ML estimates for known or invented materials (not calculations)

With ML-DFT-r2SCAN, we obtain for rhombohedral Pt6TiY (space group R3, no. 146) a vl of 4.39 km s⁻¹.
Calculations on tetragonal MnRuSi2Y (space group I-4m2, no. 119) with ML-DFT-r2SCAN yield a spin polarization of the current of 28 %.